Hf<sub>3</sub>Al<sub>3</sub>C<sub>5</sub>(0001) (P6<sub>3</sub>/mmc) with a Ti<sub>5</sub>Si<sub>4</sub>(001) (P4<sub>1</sub>2<sub>1</sub>2) overlayer was studied in ML-r2SCAN+rVV10 (remark: this method failed a lab check), where its separation work equals 3.1 J m⁻².
Within ML-r2SCAN+rVV10, Im-3m Na(100) on I4/mmm WSi2(001) (remark: this method failed a lab check) is found to have a separation work of 1.4 J m⁻².